Estimates, from a fitted model

Columns: ML-estimated bulk modulus [GPa]; ML-estimated atomic volume [Å³]; ML-estimated coefficient of thermal conductivity [W/(m K)]; ML-estimated formation enthalpy [eV/atom]
Nd10S14O is 83 22.9 1.4 -2.49
EuMg is 21.3 33.9 19 -0.15
CoTe₁.₄₁₆S₀.₃₅₄ is 83 19.63 9 -0.31
CrZrTa is 159 17.78 14 -0.07
CBr is 12.1 21.3 2.7 0.10
SeF₄ is 10.8 15.68 1.3 -1.68
CBr2F7 is 8.8 16.60 1.0 -1.09
SrTmCo₂O₆ is 162 10.66 4.1 -2.30
K₃MgC₂BrN₆ is 29.5 17.80 1.8 -0.56
trigonal Cr₂Si [P-31m] is 177 12.05 9 -0.26
Ni₄Sn₂.₃₈Sb₉.₆₂ is 81 22.7 18 -0.21
Ni₈Rh is 193 11.31 90 -0.03
Hf₃CMn₈ is 152 13.48 5.9 -0.28
MnCl is 25.6 21.0 2.7 -1.04
tetragonal Cs₀.₈₃Fe₀.₆₁₉₂Os₁.₁₀₀₈Se₂ [I4/mmm] is 23.9 26.7 1.4 -0.58
As4Bi2O13 is 97 12.87 2.5 -1.40
SrAl2Ge2O8 is 79 14.34 2.7 -2.81
C₅Sb₃ is 41.4 17.41 19 0.48
SnNi₂ is 156 13.53 30 -0.23
La₃Eu₂Bi₃S₂O₁₇ is 103 14.31 2.2 -2.62
CsZnAs is 31.7 30.6 2.1 -0.54
ZrY is 58 27.8 16 -0.08
Gd2BaBi7Co3 is 63 25.5 1.5 -0.44
Sr₆TiNb₃Fe₃O₂₀ is 166 12.39 2.7 -2.96